Surrogate-model predictions for real and hypothetical materials.

crystal & space group & theory & estimated band gap with SOC [eV] \\
\hline
F$_{4}$H$_{8}$I$_{2}$N$_{2}$O$_{2}$Se$_{16}$ & P$\bar{1}$, triclinic & ML-r2SCAN+rVV10 & 1.56 \\
HfLiScSe$_{4}$ & Imma, orthorhombic & ML-HSE06 & 1.34 \\